Surrogate-model predictions for materials that may not exist

crystal & space group & theory & R at λ = 550 nm [%] \\
\hline
tetragonal La$_3$Mg$_8$Ta$_2$Rh$_{12}$Au$_4$ & P4mm & ML-r2SCAN & 53.0 \\
monoclinic Ba$_2$Sc$_2$Ag & C2/c & ML-r2SCAN & 51.5 \\